ML-DFT (r2SCAN) gives crystalline Tc3Ta on amorphous HfO2 (remark: a learned potential made the glass) an unrelaxed interfacial separation energy per unit area of 2.77 J/m2.
ML-r2SCAN+rVV10 predicts that the (10-11) surface of CoFe2N4 (R3m) has a work function of 5.18 eV.
ML-r2SCAN+rVV10 with HSE06 band edges gives the Ir(111)–TeO₂(100) interface an n-type Schottky barrier of 2.24 eV.
ML-DFT (r2SCAN) predicts that a single Al ↔ Si site swap in Mn₂AlSi (manganese aluminum silicide) (P4/mmm) (charge: 0) has a formation energy of a close antisite pair of 0.05 eV.
ML-r2SCAN on a learned potential's paths gives Sb vacancy migration in CSb₇ (Fmmm) (path: the easiest) a migration energy ΔEm of 0.51 eV.
ML-HSE06 on a learned potential's paths predicts that interstitial Ba diffusion in BaCa₂P₂ (barium calcium phosphide) (P3̄m1) (ion charge: 2, path: the easiest) has a migration energy ΔEm of 0.87 eV.
ML-DFT (r2SCAN) gives LaBaIn₆ intermetallic (P6̄m2) an estimated Eg of 0.00 eV.
ML-DFT (r2SCAN) gives a (210)-oriented surface of Ir₃Ag intermetallic (Pm3̄m) a work function of 4.93 eV.